V3NiP2 (space group P21/m)
functional: ML-r2SCAN
bulk resistivity at room temperature: 86 micro-ohm cm

Pnma NdRhO3(100) on Fd-3m Si(100), lattice match 2
functional: ML-r²SCAN+rVV10
remark: this method failed a lab check
work of separation W_sep: 3.0 J/m^2

YBiSe (space group Pmmm, #47), V(Y)^{×}, Y-rich chemical potentials
functional: ML-r2SCAN
defect formation energy: 4.2 eV

Ni(001) bonded to wolframite-type MgWO4(−111)
functional: ML-r²SCAN+rVV10 with HSE06 band edges
ΦBn: 0.9 eV

non-crystalline Si0.922B0.078:H (23 at.% H, density 1.951 g/cm³)
functional: ML-r²SCAN+rVV10
remark: a learned potential made the glass
formation energy E_f: 0.2 eV atom⁻¹

ReAl15Pt40 (space group P1, #1)
functional: ML-r2SCAN
formation energy per atom: -0.7 eV atom⁻¹

Mg4TaNb2Bi3O16 (space group P-3c1, #165), Nb_Mg + Mg_Nb antisite pair, charge: 0
functional: ML-r2SCAN
swap energy ΔE_swap for two nearby atoms: 1.2 eV

Ti2NbCdGe4 (11-20) surface (space group P3m1, #156)
functional: ML-r2SCAN
surface energy: 1.2 J/m^2

Fm-3m K2O(110) on Pnma GdGaO3(001)
functional: ML-r²SCAN+rVV10 with HSE06 band edges
remark: 4f levels left out
band offset VBM(film) − VBM(substrate): 1.4 eV

LuMo5ReSe2S6 (space group P1, #1)
functional: ML-r2SCAN
bulk modulus K: 84 GPa

CaMgAuIn (space group Amm2, #38)
functional: ML-r2SCAN
G: 25 GPa

Ba6NiAg (space group P-31c)
functional: ML-r2SCAN
G: 6 GPa